## orthorhombic BaLaAgTe2Se (space group Cmcm), calculated at 300 K
ML-r2SCAN+rVV10 results
coherence contribution to lattice thermal conductivity in percent: 6.8

## rhombohedral InSi4S (space group R-3m)
ML-r2SCAN shifted to the HSE06 gap results
estimated excess of the optical onset over the energy gap: 0.623 eV

## trigonal Lu3Ga2CrO9 (space group P-3m1)
ML-r2SCAN+U results
minimum lattice thermal conductivity: 1.45 W/(m·K)

## monoclinic Na3Y(BSe3)2 (space group P2_1/c)
ML-r2SCAN shifted to the HSE06 gap results
zero-frequency electronic birefringence Δn(0): 0.183

## monoclinic Si9P13Pt2Rh3 (space group P2_1/c), calculated at 300 K
ML-r2SCAN results
median v_g of heat-carrying phonons: 3.19 km s⁻¹

## rhombohedral Y3Ni8In (space group R-3)
ML-r2SCAN results
ε″ (interband, 1 eV): 44.8

## Ru4As (space group I4/m)
ML-r2SCAN results
ρλ product along the least favorable axis: 12.4 ×10⁻¹⁶ Ω m²

## tetragonal K2CaSnO4 (space group I-4)
ML-r2SCAN shifted to the HSE06 gap results
RI at 589 nm (polarization ⊥ c): 1.71

## rhombohedral cadmium selenide (space group R3)
ML-r2SCAN + spin-orbit coupling results
r2SCAN-calculated gap including spin-orbit effects: 0.99 eV

## monoclinic Co(NH3)3F3 (space group P2_1/c)
ML-r2SCAN+U+rVV10 results
m*_DOS,h: 15.5 m_e

## orthorhombic Ca2IrPdSn4 (space group Amm2)
ML-r2SCAN results
elastic stiffness C11: 115 GPa

## orthorhombic Mo2TiSi5 (space group Amm2)
ML-r2SCAN results
elastic stiffness C11: 396 GPa